Estimates, from a fitted model

Columns: ML-estimated coefficient of thermal conductivity [W/(m K)]; ML-estimated volume modulus [GPa]; ML-estimated volume per atom [Å³]; ML-estimated hardness [HV]
Br₃Eu | 1.14 23.8 30 90
Bi₂Cl₃I₆Rb₃ | 0.236 13.6 41 53
RbInTe2 | 0.94 17.4 37 92
Cl₁₀I₃RuTa₂ | 0.89 11.5 29 131
LaPrS3 | 1.39 76 25 293
B₃Ba₂O₁₀Sr₂Tb | 1.30 82 14.4 549
Bi₄FeInMnS₁₀ | 0.89 43.3 23 165
Mn₃Sn₂Te₆ | 1.17 27.9 29 137
MnNaS | 3.89 44.9 18.8 207
Rb₀.₉₈K₀.₀₂YbF₄ (#88) | 1.96 45.9 16.7 274
Fe₂GaNaTe₅ | 1.17 28.0 27 164
InO | 21.2 93 17.5 474
Ca4DyP3O10 | 2.08 82 13.6 548
Ag₂Se₄SnSr | 0.494 36.7 27 130
Br₄Pd (#15) | 1.64 14.3 29 87
H₃Sc | 12.3 89 7.7 697
TbCo8P5 | 3.35 188 12.0 995
PtS₁₃Sr₃Tm₆ | 1.25 75 23 390
NiRh2F8 | 3.42 61 11.7 525
BaNiP | 10.7 73 22 459
Nd1.4Eu0.6O3 | 2.94 129 15.7 845
Sc₀.₉₆Yb₀.₀₄BO₃ | 17.9 169 10.2 787
SrSb2Te4 | 0.75 32.8 33 75
AgAs₂S | 0.72 36.5 22 125
Li₂MoO₆Zr | 3.14 109 10.7 647
Ba₂CIn₄S₁₄Sn₂ | 0.71 28.2 25 209
Co₂HfLaNbO₈ | 1.62 146 12.0 821
Ti3Sb0.36Si0.64 | 7.3 122 16.7 1055
La₂MoN₄ | 4.61 113 16.1 682
SnCu3P7 | 3.26 79 17.9 651
Sn₀.₀₀₁Pb₁.₇₁Se₀.₂₈₉ | 9.4 38.1 30 50.0
F₅K₂NaPd | 1.78 37.2 15.7 203